Output of a DFT surrogate for real and hypothetical materials (not calculations).

When monoclinic Na₂Mn(SeO₄)₂·6H₂O (space group P2₁/c, monoclinic) is calculated with ML-r2SCAN+U, the shear modulus of elasticity is 13.7 GPa.